To the reader: each result here is what a machine-learned model estimates the named functional would give, not a calculation or measurement. Some random noise has been added.

For the work of adhesion (energy per area to part the interface into relaxed surfaces, leaving the impurity where the energy is lower) for a layer of Cr(110) on a substrate of Co2Si-type Ni2Si(100) with 1.2e15 atoms/cm² of Cl sandwiched between them (remark: this method has passed no lab check, and failed one on pairs that react), the estimated r2SCAN+rVV10 value is about 0.82 J/m².
With exchange and correlation described by estimated HSE06, the defect binding energy (pair and separate parts all uncharged, positive means bound) for the nearest-neighbour pair of an interstitial Cl atom and Ni occupying one Zr site in monoclinic ZrO2 is about 1.5 eV.
For a single Nb interstitial in the interfacial region of Hf2Ga/SiGe(001) (remark: an idealized interface), we find the estimated r2SCAN energy of segregation (dopant at the optimal interface site minus dopant in the semiconductor) to be about -2.94 eV.
This section concerns the Sb-on-Te substitution and interstitial Zr side by side in zinc-blende CdTe, whose pair stabilization energy (energy saved by combining two neutral defects into a neutral complex) in estimated HSE06 is 2.2 eV.
With exchange and correlation described by estimated HSE06, the incremental binding energy (separate cluster and interstitial minus the combined complex, all neutral) for the complex formed when a single Fe interstitial joins a vacancy whose nearest neighbours include four In in Si (Fd-3m) is 1.44 eV.
The estimated r2SCAN functional places the work of separation after relaxation for In(101) on β-gallia-type Al2O3(100) with Mg at an areal density of 7.7 nm^-2 trapped beneath the film (remark: not checked against measurements) at 0.1 J/m2.
Question: For A-type sesquioxide-type La2O3(0001) coated with Mo(110), with S at an areal density of 12.2 nm^-2 at the boundary (remark: not checked against measurements), what is the relaxed film-substrate work of separation in estimated r2SCAN? Answer: 0.3 J/m².
For a single vanadium interstitial and Bi at a site normally held by Si on neighbouring sites in SiGe (F-43m), we find the estimated HSE06 binding energy (neutral pair relative to its separate neutral parts, positive if bound) to be 0.0 eV.
Here the defect-pair binding energy (all species neutral, positive for attraction) for F at an interstitial site immediately neighbouring Mg at a site normally held by Mo in MoS2 (P63/mmc) is given by estimated HSE06 as 0.8 eV.
System: a monovacancy with two S substituted in its first shell in silicon after capturing Cr at an interstitial site (remark: all defects neutral); functional: estimated HSE06; interstitial-to-cluster binding energy: about 1.54 eV.
For the Se-on-Si substitution at the interface of Ga on SiGe(110) (remark: an idealized interface), the interface segregation energy at the estimated r2SCAN level of theory is about -1.8 eV.
